Estimates, from a fitted model

For each compound: ML-estimated high-frequency dielectric constant; ML-estimated bandgap [eV]; ML-estimated highest phonon frequency [cm⁻¹]
Cu₀.₇₆₆Ag₀.₂₅₇In₀.₉₅₈Ga₀.₀₅Te₁.₉₆₉ 10 0.9 192
OCl₂ 3.8 2.8 853
Al₂InSb₃ 11 1.4 319
Ba0.66Sr0.34Ti4Cu3O12 6.2 1.7 750
Cs₄MnSi₂S₈ 3.8 3.2 602
Mg₀.₉₆Zn₀.₀₄As₂ 9 1.5 319
SrGd2B2O7 3.4 6.2 1251
Ga₂CoS₄ 6.3 1.9 430